Rough figures, taken from calculations and perturbed at random

compound	symmetry	system	method	result
α-quartz GeO2	-	nearest-neighbor pair of a H atom at an interstitial site and a H interstitial	approximate HSE06	binding energy (positive if they attract) (Fermi level at the host's own trapped hole's level) -0.66 eV
θ-Al2O3	C2/m	N on O's site next to a vacancy of O	approximate HSE06	binding energy when E_F lies at the conduction band's bottom -0.09 eV